Values estimated by a neural network for materials that may not exist (not first-principles results).

Formula, Functional, Remark, n-type Schottky barrier height [eV]
Fm-3m VN(100) on I41/amd TiO2(101), ML-r2SCAN+rVV10 with HSE06 band edges, this method failed a lab check, 0.09
Pt (110) on a GaP (100) substrate, ML-r2SCAN+rVV10 with HSE06 band edges, this method failed a lab check, 1.52
P6/mmm NbB2(10-11) on Cmc21 ZrGeTe4(010), ML-r2SCAN+rVV10 with HSE06 band edges, this method failed a lab check, 0.33
Fd-3m ZrMo2(110) on I222 Ag2BaSnSe4(010), ML-r2SCAN+rVV10 with HSE06 band edges, this method failed a lab check, 0.66
CuAu (001) on a Ba2HfS4 (001) substrate, ML-r2SCAN+rVV10 with HSE06 band edges, this method failed a lab check, -0.61
NbRu (111) on a ThO2 (111) substrate, ML-r2SCAN+rVV10 with HSE06 band edges, this method failed a lab check, 1.93
Pd (111) on a KSnAs (10-10) substrate, ML-r2SCAN+rVV10 with HSE06 band edges, this method failed a lab check, 0.87
MgB2 (0001) on a Fe2HgSiTe4 (103) (I-42m) substrate, ML-r2SCAN+rVV10 with HSE06 band edges, this method failed a lab check, 0.63
YMg (100) on a CoAl2O4 (100) substrate, ML-r2SCAN+rVV10 with HSE06 band edges, this method failed a lab check, 2.34
"TiAl (101) on a TlInTe2 (211) substrate, fit 4", ML-r2SCAN+rVV10 with HSE06 band edges, this method failed a lab check, 0.07
P63/mmc Be(0001) on R-3 TiNb3O6(10-11), ML-r2SCAN+rVV10 with HSE06 band edges, this method failed a lab check, 0.52
Sn (110) on a GeAsSe (001) substrate, ML-r2SCAN+rVV10 with HSE06 band edges, this method failed a lab check, 0.81
WSi2 (101) on a MnF2 (100) substrate, ML-r2SCAN+rVV10 with HSE06 band edges, this method failed a lab check, 2.48
Pd (111) on a HfSiO4 (101) substrate, ML-r2SCAN+rVV10 with HSE06 band edges, this method failed a lab check, 4.56
HfSiS (001) on a SiS2 (100) substrate, ML-r2SCAN+rVV10 with HSE06 band edges, this method failed a lab check, 1.54
NiAs (10-10) on a cubic CuI (100) substrate, ML-r2SCAN+rVV10 with HSE06 band edges, this method failed a lab check, 2.06